Machine-learning estimates, not calculations

| Crystal | Method | Remark | W$_{sep}$ [J/m²] |
|---|---|---|---|
| P4/mmm FePt(001) on P63/mmc Ti(10-11) | ML-r2SCAN+rVV10 | - | 6.22 |
| Ni$_{3}$Si(111) [Pm-3m]/Fe(110) [Im-3m] | ML-r2SCAN+rVV10 | - | 4.5 |
| TiO$_{2}$(101) (rutile type) with a Ce(001) overlayer | ML-r2SCAN+rVV10 | this method failed a lab check: a work of adhesion's change between two substrates | 2.45 |
| Pd$_{3}$B(110) [Pnma]/MoO$_{2}$(001) [P4$_{2}$/mnm] | ML-r2SCAN+rVV10 | - | 1.92 |
| P4/mmm MnAl(201) on P4/mmm NbIr(100) | ML-r2SCAN+rVV10 | - | 4.56 |
| HfW$_{2}$(111) [Fd-3m]/ZrB$_{12}$(111) [Fm-3m] | ML-r2SCAN+rVV10 | - | 8.23 |
| ZnTiO$_{3}$(10-14) [R-3]/TiNiSn(110) [F-43m] | ML-r2SCAN+rVV10 | - | 1.61 |
| P6/mmm TaB2(10-11) on Pm-3m MgPd(100) | ML-r2SCAN+rVV10 | - | 2.97 |